formula	theory	density [g/cm³]
Ge₉Si₁₁Se₈₀ glass	an ML model of a learned potential	3.68
Si₀.₄₅Ta₀.₂₉La₀.₂₆O₁.₀₀₇N₀.₆₇₂ glass	an ML model of a learned potential	5.61
58.8SiO₂·15Al₂O₃·10Sc₂O₃·16.2TiO₂ glass	an ML model of a learned potential	2.67
61MgO·39TiO₂ glass	an ML model of a learned potential	3.74